Neural-network predictions for materials that may not exist (not calculations).

## Pnma Ni2Ge(101) on R-3m RbYS2(0001)
ML-r²SCAN+rVV10 results
remark: this method failed a lab check
W_sep: 0.37 J/m2

## Au2Ga2Pd7 [C2/m, monoclinic]
ML-r2SCAN results
compression modulus: 162 GPa